Crystal	Theory	Free energy of segregation to grain boundaries [eV]
Sn in Au at 550 K	ML-r2SCAN	-0.3